Surrogate-model predictions

crystal  theory  remark  work of separation [J/m²]
Ru (10-10) deposited on AlB₂ (0001)  surrogate r²SCAN+rVV10  -  4.96
Cmc21 MoP2(111) on Pm-3m LaCd(100)  surrogate r²SCAN+rVV10  -  2.7
WN (0001) deposited on RuGe (100)  surrogate r²SCAN+rVV10  this method failed a lab check: work of separation  4.67
Pnma NiSi(111) on Pm-3m RuAl(110)  surrogate r²SCAN+rVV10  -  4.4
RbIO₃ (11-20) deposited on NaF (100)  surrogate r²SCAN+rVV10  -  0.34
Al (110) deposited on Sb₂AsS₂ (20-1)  surrogate r²SCAN+rVV10  this method failed a lab check: work of separation  0.71
Ru₅Si₃ (100) deposited on Ni (100)  surrogate r²SCAN+rVV10  -  4.47
Fd-3m ZnAl2O4(110) on Fm-3m CaF2(110)  surrogate r²SCAN+rVV10  -  1.24
RbAlF₄ (001) deposited on ferroelectric orthorhombic HfO₂ (110)  surrogate r²SCAN+rVV10  -  0.34
hexagonal BN (0001) deposited on NaLuS₂ (10-14)  surrogate r²SCAN+rVV10  -  0.28
C2/m TaAs2(20-1) on Fm-3m Rb2O(111)  surrogate r²SCAN+rVV10  this method failed a lab check: work of separation  0.64
YRh₂ (100) deposited on rhombohedral LaAlO₃ (01-12)  surrogate r²SCAN+rVV10  this method failed a lab check: work of separation  3.02
PtCoO₂ (0001) deposited on CdCl₂ (0001)  surrogate r²SCAN+rVV10  this method failed a lab check: work of separation  1.38
Nb₃S₄ (10-10) deposited on Ar (111)  surrogate r²SCAN+rVV10  this method failed a lab check: work of separation  0.19
R32 Ni3Se2(10-11) on Cmcm Pd3S(111)  surrogate r²SCAN+rVV10  -  1.8
R-3m MgB9N(0001) on C2/c Ta2O5(100)  surrogate r²SCAN+rVV10  -  1.68
Sn (110) deposited on CuInSe₂ (110)  surrogate r²SCAN+rVV10  this method failed a lab check: work of separation  0.67
P63/mmc Ti2AlC(0001) on R-3m RbTmS2(0001)  surrogate r²SCAN+rVV10  this method failed a lab check: work of separation  0.35
NdMg₂ (111) deposited on 6H SiC (0001)B  surrogate r²SCAN+rVV10  this method failed a lab check: work of separation  3.83
Hf₂S (0001) deposited on CuInSe₂ (101)  surrogate r²SCAN+rVV10  this method failed a lab check: work of separation  2.98
YPo (100) deposited on PrBr₃ (11-20)  surrogate r²SCAN+rVV10  this method failed a lab check: work of separation  0.49
Nb (110)/thortveitite-type Y₂Si₂O₇ (110)  surrogate r²SCAN+rVV10  this method failed a lab check: a work of adhesion's change between two substrates  1.55
TiTe₂ (0001) deposited on Mg (0001)  surrogate r²SCAN+rVV10  -  0.75
Mo₂C (101) deposited on TlErS₂ (0001)  surrogate r²SCAN+rVV10  this method failed a lab check: work of separation  1.36
Zr₂InN (0001) deposited on FeP₂ (001)  surrogate r²SCAN+rVV10  this method failed a lab check: work of separation  4.28
TaRuSb (100) deposited on Ba₂PdF₆ (100)  surrogate r²SCAN+rVV10  -  1.72
Fm-3m Cs2PtCl6(110) on P42/mmc PtS(101)  surrogate r²SCAN+rVV10  -  0.28
WC (10-11) deposited on Fe₄N (100)  surrogate r²SCAN+rVV10  -  5.36
NdPt₂ (110) deposited on Pd₃B (001)  surrogate r²SCAN+rVV10  -  3.16
CdCN₂ (01-12) deposited on Ca₂GeO₄ (100)  surrogate r²SCAN+rVV10  -  0.87
RuAl (110)/TiAl-ended antiperovskite-type Ti₃AlN (111)  surrogate r²SCAN+rVV10  this method has passed no lab check, and failed one on pairs that react  4.85
PdTe (0001) deposited on TaSb₂ (001)  surrogate r²SCAN+rVV10  -  2.63